Surrogate-model predictions

Q: What does ML-estimated r2SCAN+rVV10 give for a bcc Ta(100)/tetragonal CuAu(001) stack?
A: The work of separation per unit area is 4.33 J/m2.

Task: estimate the ML-estimated r2SCAN+rVV10 result for an orthorhombic SrNbO₃(010)/hexagonal BaAgP(10-10) stack (remark: this method failed a lab check: work of separation).
Answer: work of separation per unit area 0.74 J/m2

Q: What does ML-estimated r2SCAN+rVV10 give for a cubic BaSnO₃(110)/antifluorite Na₂Te(110) stack?
A: The work of separation per unit area is 0.83 J/m2.

Task: estimate the ML-estimated r2SCAN+rVV10 result for Pm-3m Sr3SnO(110) on C2/c Cu6Sn5(100).
Answer: work of separation per unit area 1.33 J/m2

Task: estimate the ML-estimated r2SCAN+rVV10 result for an anti-ThCr2Si2-type Gd₂BiO₂(101)/orthorhombic FeAl₆(001) stack.
Answer: work of separation per unit area 1.47 J/m2

Q: What does ML-estimated r2SCAN+rVV10 give for a hexagonal Pd₂Si(10-10)/orthorhombic BaAg₂(112) stack?
A: The work of separation per unit area is 2.17 J/m2.

Task: estimate the ML-estimated r2SCAN+rVV10 result for a hexagonal BaAg₅(0001)/cubic BaF₂(111) stack (remark: this method failed a lab check: work of separation).
Answer: work of separation per unit area 0.5 J/m2

Task: estimate the ML-estimated r2SCAN+rVV10 result for CuPd(110) on LaInO3(100) (orthorhombic perovskite structure) (remark: this method failed a lab check: a work of adhesion's change between two substrates).
Answer: interface separation energy 1.49 J/m2

Task: estimate the ML-estimated r2SCAN+rVV10 result for a cubic MgPd(100)/cubic Ag₂O(110) stack (remark: this method failed a lab check: work of separation).
Answer: work of separation per unit area 3.91 J/m2

Q: What does ML-estimated r2SCAN+rVV10 give for a tetragonal NbPd₃(001)/hexagonal Cd(0001) stack?
A: The work of separation per unit area is 2.53 J/m2.

Q: What does ML-estimated r2SCAN+rVV10 give for the Al(001)/ScB₂(10−11) interface (remark: this method has passed no lab check, and failed one on pairs that react)?
A: The interface separation energy is 2.52 J/m2.

Q: What does ML-estimated r2SCAN+rVV10 give for Fm-3m Pt(110) on Pnma P2O5(100) (remark: this method failed a lab check: work of separation)?
A: The work of separation per unit area is 0.43 J/m2.

Task: estimate the ML-estimated r2SCAN+rVV10 result for a cubic HoTe(100)/cubic GeTe(100) stack (remark: this method failed a lab check: work of separation).
Answer: work of separation per unit area 1.13 J/m2

Q: What does ML-estimated r2SCAN+rVV10 give for Ce(111) on Ta2O5(111) (B-type pentoxide structure) (remark: this method failed a lab check: a work of adhesion's change between two substrates)?
A: The interface separation energy is 2.14 J/m2.

Q: What does ML-estimated r2SCAN+rVV10 give for an α-Pa(110)/rhombohedral BaTiF₆(11-20) stack (remark: this method failed a lab check: work of separation)?
A: The work of separation per unit area is 1.27 J/m2.

Task: estimate the ML-estimated r2SCAN+rVV10 result for C2/m Nb2Se(001) on R-3m NaTmS2(10-14) (remark: this method failed a lab check: work of separation).
Answer: work of separation per unit area 0.79 J/m2

Task: estimate the ML-estimated r2SCAN+rVV10 result for a cubic SnF₃(110)/rock-salt NaI(110) stack.
Answer: work of separation per unit area 0.26 J/m2

Q: What does ML-estimated r2SCAN+rVV10 give for Pm-3m ZrRu(100) on R-3m RbLuO2(10-14) (remark: this method failed a lab check: work of separation)?
A: The work of separation per unit area is 1.6 J/m2.

Task: estimate the ML-estimated r2SCAN+rVV10 result for a hexagonal NiAs(10-10)/rhombohedral BaGeF₆(11-20) stack (remark: this method failed a lab check: work of separation).
Answer: work of separation per unit area 0.2 J/m2

Task: estimate the ML-estimated r2SCAN+rVV10 result for a cubic KZnF₃(110)/γ-AgI(110) stack.
Answer: work of separation per unit area 0.27 J/m2

Task: estimate the ML-estimated r2SCAN+rVV10 result for an anti-ThCr2Si2-type Gd₂BiO₂(101)/cubic Ge(111) stack (remark: this method failed a lab check: work of separation).
Answer: work of separation per unit area 1.28 J/m2

Task: estimate the ML-estimated r2SCAN+rVV10 result for an orthorhombic ZrSi(111)/fcc Pd(111) stack.
Answer: work of separation per unit area 4.12 J/m2

Task: estimate the ML-estimated r2SCAN+rVV10 result for Pnma CoB(110) on C2/m Ni3Sn4(001).
Answer: work of separation per unit area 3.34 J/m2

Q: What does ML-estimated r2SCAN+rVV10 give for a cubic LaNi₂(111)/MAX-phase Ti₂GaN(0001) stack?
A: The work of separation per unit area is 2.96 J/m2.

Task: estimate the ML-estimated r2SCAN+rVV10 result for an orthorhombic Zr₃AlN(021)/orthorhombic NiGe(011) stack.
Answer: work of separation per unit area 3.66 J/m2

Task: estimate the ML-estimated r2SCAN+rVV10 result for a cubic YIr₂(110)/rhombohedral LaAlO₃(11-20) stack (remark: this method failed a lab check: work of separation).
Answer: work of separation per unit area 1.72 J/m2

Task: estimate the ML-estimated r2SCAN+rVV10 result for an orthorhombic SrCO₃(001)/tetragonal CuGaS₂(101) stack.
Answer: work of separation per unit area 0.48 J/m2

Q: What does ML-estimated r2SCAN+rVV10 give for a hexagonal Zn(0001)/hexagonal AuSn(10-11) stack?
A: The work of separation per unit area is 1.43 J/m2.

Task: estimate the ML-estimated r2SCAN+rVV10 result for a fluorite-type PrH₂(111)/tetragonal BiOCl(001) stack (remark: this method failed a lab check: work of separation).
Answer: work of separation per unit area 0.46 J/m2

Task: estimate the ML-estimated r2SCAN+rVV10 result for a monoclinic Pt₅Se₄(001)/Th3P4-type Th₃Sb₄(110) stack (remark: this method failed a lab check: work of separation).
Answer: work of separation per unit area 1.75 J/m2

Q: What does ML-estimated r2SCAN+rVV10 give for Ca(001) on MgB-ended MgB2(10−14) (aluminium diboride structure) (remark: this method has passed no lab check, and failed one on pairs that react)?
A: The interface separation energy is 1.87 J/m2.

Task: estimate the ML-estimated r2SCAN+rVV10 result for a hexagonal ZrNi₃(0001)/α-MoGe₂(100) stack.
Answer: work of separation per unit area 3.51 J/m2